Surrogate-model predictions

PdSi(011)/Lu(10-10) interface by ML-r²SCAN+rVV10 → separation work 4.11 J/m²
Pd(111)/HfIr3(110) interface by ML-r²SCAN+rVV10 → separation work 4.38 J/m²
P63/mmc Ti(10-10) on Ama2 Sr2GeSe4(100) by ML-r²SCAN+rVV10 (remark: this method failed a lab check: work of separation) → separation work 2.37 J/m²
Fm-3m Pd(110) on Pm-3n V3Si(100) by ML-r²SCAN+rVV10 → separation work 4.99 J/m²
ZrSiSe(001)/Ca2SiO4(100) interface by ML-r²SCAN+rVV10 (remark: this method failed a lab check: work of separation) → separation work 0.39 J/m²
HfTe2(0001)/Mo3Ge(110) interface by ML-r²SCAN+rVV10 → separation work 1.89 J/m²
AlF3(10-11)/BaNiF6(11-20) interface by ML-r²SCAN+rVV10 → separation work 0.8 J/m²
YMg(110)/LaZn5(0001) interface by ML-r²SCAN+rVV10 → separation work 2.59 J/m²
SrUO4(01-12)/AgScO2(01-12) interface by ML-r²SCAN+rVV10 → separation work 0.94 J/m²
Zr5Si3(0001)/trigonal La2O3(0001) interface by ML-r²SCAN+rVV10 (remark: this method failed a lab check: work of separation) → separation work 1.81 J/m²
Au(001) deposited on TiC(001) (rock salt structure) by ML-r²SCAN+rVV10 (remark: this method has passed no lab check, and failed one on pairs that react) → ideal work of separation (W_sep) 1.86 J/m²
SrMg(110)/PtGe(011) interface by ML-r²SCAN+rVV10 → separation work 2.23 J/m²
MnPd(110)/ZnF2(100) interface by ML-r²SCAN+rVV10 (remark: this method failed a lab check: work of separation) → separation work 1.13 J/m²
Pm-3m TmIn3(110) on P-6m2 MoP(10-10) by ML-r²SCAN+rVV10 → separation work 2.26 J/m²
YH2(111)/CuGaS2(101) interface by ML-r²SCAN+rVV10 (remark: this method failed a lab check: work of separation) → separation work 1.53 J/m²
LaNbO4(110)/AgYTe2(001) interface by ML-r²SCAN+rVV10 → separation work 0.57 J/m²
NiGe(001)/Ag2BaSnS4(010) interface by ML-r²SCAN+rVV10 (remark: this method failed a lab check: work of separation) → separation work 0.88 J/m²
ThRh3(100)/InAs(100) interface by ML-r²SCAN+rVV10 (remark: this method failed a lab check: work of separation) → separation work 3.9 J/m²
P42/mnm MnO2(110) on P6222 CrSi2(10-10) by ML-r²SCAN+rVV10 → separation work 2.88 J/m²
SrCl2(111)/Te2O5(10-1) interface by ML-r²SCAN+rVV10 → separation work 0.46 J/m²
W2C(101)/CoSn2(100) interface by ML-r²SCAN+rVV10 → separation work 2.9 J/m²
P-6m2 NbN(10-10) on R-3c TeO3(11-20) by ML-r²SCAN+rVV10 (remark: this method failed a lab check: work of separation) → separation work 2.88 J/m²
P42/mnm V8N(100) on Fm-3m Pd(100) by ML-r²SCAN+rVV10 → separation work 5.37 J/m²
TmTl(111)/Li2AgSb(110) interface by ML-r²SCAN+rVV10 (remark: this method failed a lab check: work of separation) → separation work 1.4 J/m²
Ta2Ni(211)/Ni3P(100) interface by ML-r²SCAN+rVV10 → separation work 4.91 J/m²
HoTe(100)/Cu15Si4(100) interface by ML-r²SCAN+rVV10 → separation work 1.76 J/m²
Pm-3m BaNbO3(100) on Fm-3m NdTe(100) by ML-r²SCAN+rVV10 → separation work 1.29 J/m²
TiAl3(101)/NbSb2(20-1) interface by ML-r²SCAN+rVV10 → separation work 2.44 J/m²
HfIr3(111)/Hf2Ge(112) interface by ML-r²SCAN+rVV10 → separation work 4.67 J/m²
C2/m NbTe2(20-1) on R-3m CdCl2(0001) by ML-r²SCAN+rVV10 (remark: this method failed a lab check: work of separation) → separation work 0.25 J/m²
Bi3Se4(0001)/YbHg(100) interface by ML-r²SCAN+rVV10 → separation work 2.79 J/m²
NiAl(110) deposited on Sr-terminated SrHfO3(010) (orthorhombic perovskite structure) by ML-r²SCAN+rVV10 (remark: this method failed a lab check: a work of adhesion's change between two substrates) → ideal work of separation (W_sep) 1.09 J/m²